Estimated by a model fitted to DFT

silicon, Sc on Si's site next to interstitial Si / ML-predicted HSE06 / binding energy, neutral complex from neutral partners: 1.92 eV
3C-SiC (space group F-43m), S on C's site next to S on Si's site / ML-HSE06 / E_B (neutral): 1.58 eV
bulk 2H-MoS2, nearest-neighbour configuration of the Ni interstitial and a single Co interstitial / ML-predicted HSE06 / binding energy (positive if they attract) (Fermi level at mid-gap): 0.01 eV
hafnon, HfSiO4, C on Hf's site next to Ta on Si's site / estimated HSE06 / binding energy with pair and constituents neutral: 2.51 eV
wurtzite GaN, complex of a vacancy on the Ga site and a Cr_i interstitial / ML-estimated HSE06 / complex binding energy with E_F at the conduction band's bottom: 3.51 eV
C (space group Fd-3m), Cl interstitial beside a Be atom at an interstitial site / estimated HSE06 / binding energy associated with Be_i(0) + Cl_i(-1) → Be_i–Cl_i(-1): 1.73 eV
InGaZnO4 (space group P2/m), empty In lattice site immediately neighbouring one O atom in an interstitial position, an ordered alloy / surrogate HSE06 / pair binding energy at total charge +2: 2.72 eV
monoclinic HfO2 (space group P21/c), B on Hf's site next to interstitial Cu / estimated HSE06 / complex binding energy, B_Hf(0) + Cu_i(+2) → B_Hf–Cu_i(+2): 1.98 eV
α-Al2O3, F_i-Li_i pair / estimated HSE06 / complex binding energy, F_i(+1) + Li_i(+1) → F_i–Li_i(+2): -0.02 eV
monoclinic ZrO2, 1NN complex of P on the O sublattice with an interstitial O atom / ML-predicted HSE06 / binding energy (positive if they attract) (P_O(-1) + O_i(-2) → P_O–O_i(-3)): 0.04 eV
c-In2O3, complex of substitutional zirconium on the indium sublattice and an extra, interstitial sodium atom / ML-predicted HSE06 / equilibrium binding energy at mid-gap: -0.33 eV
wurtzite AlN (space group P63mc), Sn on Al's site next to Ti on Al's site / ML-predicted HSE06 / binding energy of the -1 complex: 0.7 eV
α-quartz GeO2 (space group P3121), C on O's site next to Hf on Ge's site / estimated HSE06 / pair binding energy at total charge -2: 0.46 eV
2H-WS2, complex of gallium on the tungsten site and a silicon atom occupying a sulfur site / ML-predicted HSE06 / binding energy (positive if they attract) (Fermi level at the valence band's top): 1.08 eV
alpha-quartz SiO2 (space group P3221), Zn substituting for Si paired with a single Mg atom replacing Si at nearest-neighbour distance / ML-estimated HSE06 / reaction energy gain for Mg_Si(-1) + Zn_Si(-1) → Mg_Si–Zn_Si(-2): 0.9 eV
germanium, Be_Ge-C_Ge pair / ML-HSE06 / binding energy (positive if they attract) (between neutral defects): 0.05 eV
bulk hexagonal BN, nearest-neighbour pair of interstitial Co and As at a site normally held by N / ML-HSE06 / energy released by the reaction As_N(0) + Co_i(-1) → As_N–Co_i(-1): 1.51 eV
β-Ga2O3, magnesium substituting for gallium next to scandium at a gallium site / ML-estimated HSE06 / charge-conserving binding energy for Mg_Ga(0) + Sc_Ga(0) → Mg_Ga–Sc_Ga(0): 0.06 eV
zircon, ZrSiO4, La on the Zr site paired with a Na_i interstitial / ML-predicted HSE06 / binding energy (attraction positive) for La_Zr(0) + Na_i(+1) → La_Zr–Na_i(+1): 0.22 eV
Hf0.5Zr0.5O2 in hafnia's polar orthorhombic form, with Hf and Zr in alternate (001) planes, La on the Zr sublattice in the first coordination shell of the K interstitial / ML-HSE06 / neutral complex dissociation energy: 4.95 eV
beta-Si3N4 (space group P63/m), nearest-neighbour configuration of a single Sn atom replacing Si and the Si monovacancy / ML-predicted HSE06 / defect-pair binding energy for Sn_Si(0) + v_Si(0) + h⁺ → Sn_Si–v_Si(+1): 1.29 eV
zinc-blende GaAs, In_Ga substitution next to a P_Ga substitution / ML-HSE06 / binding energy with pair and constituents neutral: 0.15 eV
CuAu-I ordered InGaAs2 (space group P-4m2), O on As's site next to Sn on In's site, an ordered alloy / surrogate HSE06 / E_B (neutral): 0.25 eV
alpha-SnO (space group P4/nmm), Fe_Sn-N_O complex / ML-estimated HSE06 / pair binding energy for a Fermi level at mid-gap: 0.46 eV